Values estimated by a neural network for known or invented materials

With ML-DFT-r2SCAN, we obtain for K3Cr2H9 (P-3m1) an estimated band gap of 3.20 eV.
With ML-DFT-r2SCAN, we obtain for ZrHf2N4 (C2/c) an estimated band gap of 1.15 eV.
Calculations on the (111) surface of Sr2YInTe5 (Cmc21) with ML-r²SCAN+rVV10 yield a surface formation energy of 0.56 J m⁻².
With ML-r²SCAN+rVV10, we obtain for ML GeSe contacted by HfN(100) an unrelaxed interfacial cleavage energy of 1.68 J m⁻².
With ML-DFT-r2SCAN, we obtain for Ag2MgInF7 (Imma) an estimated band gap of 1.87 eV.
With ML-DFT-r2SCAN, we obtain for the (111) surface of La8Pd7AgBi8 (F-43m) a surface formation energy of 0.93 J m⁻².
Calculations on Sr2Sn (P-1, no. 2) with ML-DFT-r2SCAN yield a formation energy of -0.70 eV per atom.
Calculations on the RuAl(110)/BaO-terminated cubic perovskite-type BaSnO3(001) interface with ML-r²SCAN+rVV10 with HSE06 band edges yield a Schottky barrier Φn of -0.43 eV.
With ML-DFT-r2SCAN, we obtain for amorphous Si65Ca35 oxynitride with 5% N (remark: a learned potential made the glass) a low-frequency dielectric constant of 7.43.
Calculations on the (031) surface of ThRh5As2 (Immm) with ML-DFT-r2SCAN yield a vacuum work function of 4.31 eV.
With ML-RPBE, we obtain for the Ti3Ir4Zn(010) surface (Pmma, no. 51) a ΔE_OH* (RPBE) of -1.04 eV.
With ML-HSE06 on a learned potential's paths, we obtain for O vacancy hopping in CuPO4 (C2/c, no. 15) (ion charge: -2, path: the easiest) a migration barrier of 1.15 eV.
With ML-HSE06 with spin–orbit coupling, we obtain for the InxAl1−xSb (x = 0.375)/AlxGa1−xAs (x = 0.5625) heterojunction, strained to GaSb (001) (remark: this method failed a lab check) a conduction band offset (Al0.5625Ga0.4375As relative to In0.375Al0.625Sb) of -0.66 eV.
Calculations on Cl incorporated on the Se sublattice (Cl_Se) in Bi2O2Se (C2/c, no. 15) with ML-DD-RSH-CAM (remark: further charges may be stable) yield a (+1/0) CTL above the VBM of 1.71 eV.
Calculations on the InAs/In0.1875Al0.0625Ga0.75As0.125Sb0.875 heterojunction, strained to InP (001) with ML-HSE06 with spin–orbit coupling (remark: this method failed a lab check) yield a valence band offset (InAs relative to In0.1875Al0.0625Ga0.75As0.125Sb0.875) of -0.66 eV.
With ML-DFT-HSE06, we obtain for the Ag3Pd3Cl5F10(021) surface (P-1, no. 2) (from the bulk band edges) an ionization potential (IP) of 8.20 eV.
With ML-r²SCAN+rVV10, we obtain for Cs3In4Au6F (Cmmm, no. 65) a shear modulus of 13.4 GPa.
Calculations on the Sc2Ni2Zn(103) surface (Immm, no. 71) with ML-RPBE yield a RPBE-calculated nitrogen adsorption energy ΔE_N* of -1.18 eV.
Calculations on melt-quenched amorphous Hf0.51Si0.49O0.651N0.899 with ML-r²SCAN+rVV10 (remark: a learned potential made the glass) yield a mass per unit volume of 6.79 g cm⁻³.
Calculations on C4H8Br2N4 (P21/c) with ML-DFT-r2SCAN yield an αV/3 at room temperature of 24.3 10⁻⁶/K.
With ML-r²SCAN, quasi-harmonic to first order, we obtain for GeTi5N6 (C2/m, no. 12) a r²SCAN orientation-averaged coefficient of linear thermal expansion at room temperature of 9.7 10⁻⁶/K.
Calculations on melt-quenched amorphous (La2O3)0.79(Al2O3)0.21 with ML-r²SCAN+rVV10 (remark: a learned potential made the glass) yield a formation energy per atom (E_form) of -3.61 eV per atom.
With ML-DFT-HSE06, we obtain for HfTa3O6 (R-3, no. 148) an electronic part of the relative permittivity (εel) of 5.80.
With ML-r²SCAN+rVV10, we obtain for the Al(111)/anti-rutile-type Ti2N(101) interface (remark: this method failed a lab check) a reversible work per unit area to separate the interface into two free surfaces of 2.77 J m⁻².